Estimated by a model fitted to DFT

ML-HSE06 run on monoclinic HfO2 (P21/c), Cu_Hf-P_Hf pair (remark: shallow levels aren't counted) finished: position of the +2/+1 level above the VBM = 0.33 eV